Approximate values from a learned model for real and hypothetical materials:

## LaSiAlOx glass (La:Si:Al = 51:30:19)
an ML model of a learned potential results
ρ_mass: 4.7 g/cc

## In3HfTi4 (I4/mmm, #139)
ML-DFT-r2SCAN results
intraband plasma frequency: 2.1 eV

## Co (0001)/MoB2 (10−14) stack
ML-r2SCAN+rVV10 results
remark: this method failed a lab check
interface separation energy: 3.9 J/m²

## SrCu6CdIn6O14 (R-3)
ML-DFT-HSE06 results
estimated energy gap: 1.8 eV

## bis(pentafluorophenyl) telluride (P21, #4)
ML-r2SCAN+rVV10 results
hole effective mass: 6 mₑ

## CaTeAs2O7 (P-1, #2)
ML-r2SCAN+U and HSE06 results
static k value: 11

## SiScLaOx glass (Si:Sc:La = 62:24:14)
ML-DFT-HSE06 results
remark: a learned potential made the glass
estimated E_gap (incl. tail states): 5.7 eV

## InPO4 (Cmcm), neutral O vacancy, O-rich
ML-DFT-r2SCAN results
ΔE_f: 4.4 eV